These calculated values have been blurred a little, so none is exact

Calculations on the Al_Hf-N_O pair in HfO2 (space group Pca21) with approximate HSE06 (remark: Al_Hf–N_O(+4) has rearranged away from the named sites; the host may rearrange around N_O(+5); N_O(+5) may not be converged) yield a binding energy (positive if they attract) (Al_Hf(-1) + N_O(+5) → Al_Hf–N_O(+4)) of 3.16 eV.